Machine-learning estimates, not calculations

[ML-estimated HSE] tetragonal ZrO2 (P42/nmc), interstitial palladium diffusion, q = 0: migration barrier = 1.05 eV
[estimated r²SCAN] zinc-blende ZnS (F-43m), interstitial titanium diffusion, q = +2: migration barrier = 1.2 eV
[estimated HSE] 4H-SiC (P63mc), vacancy-mediated tin diffusion on the silicon sublattice, q = +1: migration barrier = 6.98 eV
[estimated r²SCAN] rock-salt ZrN (Fm-3m), vacancy-mediated lithium diffusion on the zirconium sublattice: migration barrier = 3 eV
[surrogate r²SCAN] TiSi2 (Fddd), O migration by the vacancy mechanism, C54, on Si's site, paired with a vacancy of Si: migration barrier = 1.05 eV
[ML-predicted r²SCAN] wurtzite BeO (P63mc), interstitial titanium diffusion, q = +2: migration barrier = 1.25 eV
[estimated HSE] rutile TiO2 (P42/mnm), vacancy-mediated barium diffusion on the titanium sublattice, q = -6: migration barrier = 2.1 eV
[estimated HSE] wurtzite ZnO (P63mc), interstitial nickel diffusion, q = +1: migration barrier = 0.45 eV
[ML-estimated r²SCAN] bixbyite Sc2O3 (Ia-3), interstitial tungsten diffusion, q = +3: migration barrier = 2.4 eV
[surrogate r²SCAN] bixbyite In2O3 (Ia-3), interstitial phosphorus diffusion, q = +1: migration barrier = 1.59 eV
[surrogate r²SCAN] Ga2O3 (C2/m), P migration by the interstitial mechanism, β-phase, charge -1: migration barrier = 0.99 eV
[ML-predicted r²SCAN] zinc-blende BAs (F-43m), interstitial silicon diffusion, q = +2: migration barrier = 1.58 eV
[ML-r²SCAN] zinc-blende CdTe (F-43m), interstitial phosphorus diffusion, q = +3: migration barrier = 0.96 eV
[surrogate r²SCAN] fluorite-type NiSi2 (Fm-3m), vacancy-mediated ruthenium diffusion on the silicon sublattice: migration barrier = 2.17 eV
[ML-r²SCAN] fluorite-type CoSi2 (Fm-3m), vacancy-mediated lanthanum diffusion on the cobalt sublattice: migration barrier = 2.78 eV
[estimated r²SCAN] zinc-blende ZnTe (F-43m), interstitial cobalt diffusion, q = +2: migration barrier = 0.55 eV